Properties predicted by machine learning for real and hypothetical materials (not calculations)

formula  functional  remark  estimated Tauc-plot optical bandgap [eV]
amorphous Nb50Ca42Ba8 oxide  ML-r2SCAN with HSE06's shift  a learned potential made the glass; this method failed a lab check  4.7
non-crystalline Mg–Ca–Al–O (25.4 at.% Mg, 13.9 at.% Ca, 8.6 at.% Al and 52.2 at.% O)  ML-r2SCAN with HSE06's shift  a learned potential made the glass; this method failed a lab check  4.5
non-crystalline Si–Mg–O (32.4 at.% Si, 1.4 at.% Mg and 66.2 at.% O)  ML-r2SCAN with HSE06's shift  a learned potential made the glass; this method failed a lab check  7.7
non-crystalline AsSbTeSe (atomic ratio As:Sb:Te:Se = 13:10:57:20)  ML-r2SCAN with HSE06's shift  a learned potential made the glass; this method failed a lab check  0.7
non-crystalline SbSeS (atomic ratio Sb:Se:S = 37:9:54)  ML-r2SCAN with HSE06's shift  a learned potential made the glass; this method failed a lab check  1.7
non-crystalline B–Li–Al–O (23.8 at.% B, 10.1 at.% Li, 10.1 at.% Al and 55.9 at.% O)  ML-r2SCAN with HSE06's shift  a learned potential made the glass; this method failed a lab check  7.1
amorphous Si49La35Ti16 oxide  ML-r2SCAN with HSE06's shift  a learned potential made the glass; this method failed a lab check  4.6
amorphous Hf57Sr33Si6Zr4 oxide  ML-r2SCAN with HSE06's shift  a learned potential made the glass; this method failed a lab check  5.5
amorphous Te90S10 oxynitride with 38% N  ML-r2SCAN with HSE06's shift  a learned potential made the glass; this method failed a lab check  2.7
non-crystalline ZrSb (atomic ratio Zr:Sb = 21:79)  ML-r2SCAN with HSE06's shift  a learned potential made the glass; this method failed a lab check  1.1
non-crystalline Ta–Si–Ti–O–N (23.8 at.% Ta, 5.8 at.% Si, 2.6 at.% Ti, 50.9 at.% O and 17 at.% N)  ML-r2SCAN with HSE06's shift  a learned potential made the glass; this method failed a lab check  3.6
non-crystalline Si–Ta–La–O–N (21.8 at.% Si, 9.4 at.% Ta, 5.1 at.% La, 41.4 at.% O and 22.3 at.% N)  ML-r2SCAN with HSE06's shift  a learned potential made the glass; this method failed a lab check  3.9